Estimates from a network trained on simulations for possibly hypothetical materials:

Calculations on the (02-21) surface of YAl3 (yttrium trialuminide) [R-3m] with ML-r2SCAN meta-GGA yield a work function of 3.91 eV.